Estimates, from a fitted model

# ML-estimated elastic constant c11 [GPa]; ML-estimated melting point [kelvin]; ML-estimated average atomic volume [Å³]; ML-estimated Debye temperature [K]; ML-estimated thermal conductivity λ [W m⁻¹ K⁻¹]
GdHF4 is 97, 850, 11.7, 330, 3.43
TiNi2B2C is 369, 1900, 9.3, 570, 24.4
Ho0.01Tm0.99Al2 is 171, 1700, 19.8, 390, 17.9
Ni0.6Be0.4 is 262, 1600, 9.3, 550, 71
InSb0.94Bi0.06 is 65, 760, 34, 200, 5.5
CuPt4 is 324, 1600, 14.5, 270, 52
Hf0.92Se0.8Sn0.2 is 184, 2100, 21, 280, 8.6
Os0.63Pt0.37 is 621, 2500, 14.3, 400, 62
CaTlF3 is 94, 1100, 17.3, 260, 1.38
Ga2.925Ca0.081Mg0.0621Ni0.0069Al1.9Si3O12 is 281, 1600, 10.5, 660, 4.29
NiSbRh (P4/nmm) is 216, 1400, 14.9, 300, 25.1
LaV6 is 139, 1500, 16.8, 290, 6.7
SeF6 is 8.9, 150, 14.8, 150, 1.47
Sc2Mg3Si3O12 is 284, 2000, 10.4, 730, 5.1
Zr0.9Hf0.1C0.94 is 465, 3600, 13.2, 680, 28.5
NdSi2Tl2 is 101, 1100, 24, 210, 17.2
Gd4MgIr is 84, 1200, 27, 190, 1.20
Ti0.76Zr0.24Te2O8 is 206, 1300, 12.5, 480, 4.41
LuPd6 is 215, 1900, 16.1, 270, 45.4
ScCsSe2 is 73, 1600, 29, 230, 1.39
Y0.2Er0.8Al3 is 151, 1600, 19.1, 410, 32.0
Rb2AgBiI6 is 32.4, 750, 42, 120, 0.307
Cu2C (Fm-3m) is 247, 1300, 10.8, 410, 32.2
CsZnF3 is 81, 990, 17.1, 270, 2.01